# Estimates from a network trained on simulations (not first-principles results)

Hf3S5Sb2 (#217)
functional: ML-r2SCAN meta-GGA
hole polaron effective mass: 0.8 m_e